Values estimated by a neural network for known or invented materials (not first-principles results):

orthorhombic CsS (101)/pyroxene-type BiGaO3 (001) interface / ML-r2SCAN+rVV10 (remark: this method failed a lab check) / work of separation 0.49 J/m²
cubic VN (100)/CsCl-type TbZn (110) interface / ML-r2SCAN+rVV10 (remark: this method failed a lab check) / work of separation 2.22 J/m²
cubic PtSn2 (111)/fcc Pb (111) interface / ML-r2SCAN+rVV10 (remark: this method failed a lab check) / work of separation 0.96 J/m²
Fm-3m ScAs(100) on I4/mcm W2B(001) / ML-r2SCAN+rVV10 (remark: this method failed a lab check) / work of separation 3.22 J/m²
rhombohedral Bi4Se3 (0001)/orthorhombic BaMgF4 (010) interface / ML-r2SCAN+rVV10 (remark: this method failed a lab check) / work of separation 0.24 J/m²
cubic MgRh2O4 (100)/tetragonal Sr4As2O (001) interface / ML-r2SCAN+rVV10 (remark: this method failed a lab check) / work of separation 2.61 J/m²
R-3m PdCoO2(0001) on I-42d ZnSnAs2(110) / ML-r2SCAN+rVV10 (remark: this method failed a lab check) / work of separation 3.21 J/m²
Fm-3m TiN(100) on P63/mmc MoS2(0001) / ML-r2SCAN+rVV10 (remark: this method failed a lab check) / work of separation 0.80 J/m²
hexagonal Nd (0001)/cubic Co2MnSi (111) interface / ML-r2SCAN+rVV10 (remark: this method failed a lab check) / work of separation 3.54 J/m²
TiO2 (100) (P42/mnm)/tetragonal Ta5Si3 (110) interface / ML-r2SCAN+rVV10 (remark: this method failed a lab check) / work of separation 2.50 J/m²
orthorhombic TiSi (001)/cubic ScPdSb (100) interface / ML-r2SCAN+rVV10 (remark: this method failed a lab check) / work of separation 2.00 J/m²
half-Heusler NbFeSb (110)/tetragonal HfH2 (101) interface / ML-r2SCAN+rVV10 (remark: this method failed a lab check) / work of separation 2.73 J/m²
tetragonal AlInP2 (001) [zincblende (100)]/rocksaline MgMoN2 (10-10) interface, fit 4 / ML-r2SCAN+rVV10 (remark: this method failed a lab check) / work of separation 1.18 J/m²
cubic LiCl (100)/hexagonal Ho (10-10) interface / ML-r2SCAN+rVV10 (remark: this method failed a lab check) / work of separation 0.64 J/m²
R-3m YOF(0001) on Fm-3m SrF2(111) / ML-r2SCAN+rVV10 (remark: this method failed a lab check) / work of separation 0.93 J/m²
spinel Ag2MoO4 (111)/orthorhombic Rb2PtS2 (001) interface / ML-r2SCAN+rVV10 (remark: this method failed a lab check) / work of separation 1.05 J/m²
cubic NaCl (100)/orthorhombic Ag3AsS4 (010) interface / ML-r2SCAN+rVV10 (remark: this method failed a lab check) / work of separation 0.25 J/m²
P63/mmc Ru(0001) on I4/mmm NbGa3(001), fit 3 / ML-r2SCAN+rVV10 (remark: this method failed a lab check) / work of separation 4.73 J/m²
orthorhombic Ta3N5 (110)/rock-salt LiF (100) interface / ML-r2SCAN+rVV10 (remark: this method failed a lab check) / work of separation 0.62 J/m²
delafossite PtCoO2 (0001)/monoclinic Y2MoO6 (100) interface / ML-r2SCAN+rVV10 (remark: this method failed a lab check) / work of separation 2.42 J/m²
I4/mmm VNi3(101) on Pm-3m ZrRu(111) / ML-r2SCAN+rVV10 (remark: this method failed a lab check) / work of separation 5.33 J/m²
rhombohedral Bi (01-12)/cubic MoN (100) interface / ML-r2SCAN+rVV10 (remark: this method failed a lab check) / work of separation 1.10 J/m²
trigonal Pr2O3 (0001)/orthorhombic OsP2 (010) interface, fit 3 / ML-r2SCAN+rVV10 (remark: this method failed a lab check) / work of separation 1.02 J/m²
trigonal Si3N4 (10-10)/cubic PbSe (110) interface / ML-r2SCAN+rVV10 (remark: this method failed a lab check) / work of separation 1.46 J/m²